Neural-network predictions for materials that may not exist (not calculations)

K₂O₃Sn₂ in Pmmn by ML-DFT (r2SCAN) -> electronic permittivity by r2SCAN 3.95
AuBiOSe in P2₁ by ML-r2SCAN+U and HSE06 -> electronic permittivity 7.88
Hg₃Mg₅Te₁₄Zn₆ in P-1 by ML-r2SCAN and r2SCAN+rVV10 -> electronic permittivity 7.33
Mg2Al6O11 in C2/m by ML-DFT (r2SCAN) -> electronic permittivity by r2SCAN 2.91
P₂Te₆Zr in R3 by ML-r2SCAN and r2SCAN+rVV10 -> electronic permittivity 12.0
Mg3Si5As6 in R3 by ML-r2SCANh -> electronic permittivity 8.7
LiTlHgF4 in P21/m by ML-hybrid DFT (HSE06) -> electronic permittivity 2.99
Ge2SiSe4 in P21/c by ML-hybrid DFT (HSE06) -> electronic permittivity 7.59
CuO₆V₂ in P-1 by ML-r2SCAN and HSE06 -> electronic permittivity 4.40
Cu₃O₆S₃Se₂Zr in P-1 by ML-DFT (r2SCAN) -> electronic permittivity 6.21
GeO₁₆SiSn₆ in Cmmm by ML-HSE06, on the structure from r2SCAN -> electronic permittivity in HSE06 3.84
O₆Ta₂Ti in P4₂/mnm by ML-hybrid DFT (HSE06) -> electronic permittivity 7.56